These calculated values have been blurred a little, so none is exact

Within approximate HSE06, a Sc-on-Hf substitution neighboring a La-on-Hf substitution in monoclinic hafnium(IV) oxide is found to have a binding energy (positive if they attract) (Fermi level at mid-gap) of -0.44 eV.
Within approximate HSE06, C on Si's site next to P on Si's site in 4H-SiC [P63mc] is found to have a binding energy (positive if they attract) (between neutral defects) of -0.14 eV.